Approximate values: calculated results with some random noise added.

The approximate r2SCAN meta-GGA number for the impurity energy in bulk germanium relative to bulk silicon of F_i at the Ge/Si(110) heterointerface (areal density 1.59 × 10¹⁴ cm⁻²) is -0.01 eV.
What does approximate HSE06 hybrid DFT give for the binding energy (energy released on pairing) for Fermi energy at mid-gap of Sc on Al's site next to a vacancy of N in wurtzite AlN (P63mc)? about 0.70 eV.
The short answer is that the approximate r2SCAN with HSE06 band edges Schottky barrier height for holes for Ca5Au2 deposited on Si(110) (remark: this method failed its lab check) is 0.8 eV.
Estimated (-/2-) thermodynamic transition level above the valence band edge for the N–N complex (N_O–N_O) in α-aluminum(III) oxide (approximate PBE0): about 3.8 eV.
Applied to H as an interstitial at the interface of Si0.75Ge0.25 on Si(110) (1.19×10¹⁴ per cm²) (remark: the alloy is an ordered stand-in), approximate r2SCAN meta-GGA gives the energy of segregation to the interface from within Si0.75Ge0.25 as -0.1 eV.
For the Cl–Ti complex (Cl_C–Ti_Si) in 4H-carborundum, the approximate HSE06 hybrid DFT (2+/+) thermodynamic transition level above the valence band edge is 2.63 eV.
The approximate HSE06 hybrid DFT data give the metastable donor ionization energy (+/0) for C on O's site next to interstitial H in β-Ga2O3 (C2/m) as 1.20 eV.
The approximate HSE06 hybrid DFT number for the energy at the Ga site in bulk GaAs relative to the main interface site of a substitutional B impurity (Ga or In site) at the In0.5Ga0.5P/GaAs(001) interface (areal density 1.56 × 10¹⁴ cm⁻²) is about 0.1 eV.
The approximate HSE06 with spin–orbit coupling number for the conduction band offset (Hg0.1875Mg0.8125S0.4375Te0.5625 relative to MgS0.4375Te0.5625) of a MgS1−xTex (x = 0.5625)/Hg0.1875Mg0.8125S0.4375Te0.5625 heterostructure, (001) orientation, at the in-plane lattice constant of MgSe0.625Te0.375 is about -1.06 eV.
As for a ZrTe3(001)/Lu(10-10) junction, the work of separation with approximate r2SCAN+rVV10 comes out at 1.65 J/m^2.
Turning to the Mg–vacancy complex (Mg_Al–V_La) in rhombohedral perovskite lanthanum aluminium oxide, the approximate HSE06 hybrid DFT (3-/4-) thermodynamic transition level below the conduction band edge amounts to 3.52 eV.
With the approximate r2SCAN meta-GGA functional, the solute-vacancy binding energy (positive = attractive) for migration of the Ag_Nb–V_Nb pair in bcc columbium (Im-3m) works out to 0.17 eV.
In this work, the solute-vacancy binding energy (positive = attractive) for migration of the Au_Pt–V_Pt pair in fcc platinum (Fm-3m) at the approximate r2SCAN meta-GGA level is 0.0 eV.
The approximate r2SCAN meta-GGA (+/0) thermodynamic transition level above the valence band edge for the S–Si complex (S_N–Si_Al) in wurtzite aluminium nitride is about 3.6 eV.
